| Formula | Space group | Method | Formation energy per atom [eV per atom] |
|---|---|---|---|
| Li2U3O7(PO4)2 | I4_1/amd, no. 141 | ML-r2SCANh | -3.01 |
| BaMn(SO4)2 | R-3, no. 148 | ML-r2SCAN+U | -2.15 |
| EuRu4P12 | Im-3, no. 204 | ML-DFT-r2SCAN | -0.71 |
| NbFeNi4 | F-43m | ML-DFT-r2SCAN | -0.13 |